Formula  Symmetry  Case  Theory  Remark  ε(0/+) − E_v [eV]
Zn2SnS4  I-4  antisite S on the Zn sublattice  ML-r²SCAN+rVV10 with HSE06 band edges  further charges may be stable  0.81
La2Ta3O8S2  Pnnm  H-for-O substitution  ML-HSE06 hybrid DFT  further charges may be stable  0.77
Ba3Ge2As4  P21/c  vacant As site  ML-HSE06 hybrid DFT  further charges may be stable  1.19
MgBe4BPN6  Cm  N interstitial  ML-HSE06 hybrid DFT  further charges may be stable  1.39
Si3N4  Fd-3m  P-for-Si substitution  ML-HSE06 hybrid DFT  further charges may be stable  4.54
LiAl8SbTe2S9  I-4m2  Mg on Sb's site  ML-HSE06 hybrid DFT  further charges may be stable  1.25
Cs3RbAg4Te4  P21/m  interstitial Ag  ML-DD-RSH-CAM  further charges may be stable  1.85
Mg2GaPN4  Pmn21  Cr-for-Mg substitution  ML-r²SCAN with HSE06 band edges  further charges may be stable  2.27